Surrogate-model predictions:

With ML-r²SCAN+rVV10, we obtain for Fe at infinite dilution in rhombohedral antimony in R-3m, no. 166 a solution enthalpy referenced to the pure solute element of 1.74 eV.

With ML-DFT (r2SCAN), we obtain for a dilute Sn solute in Au in Fm-3m a solution enthalpy referenced to the pure solute element of 0.10 eV.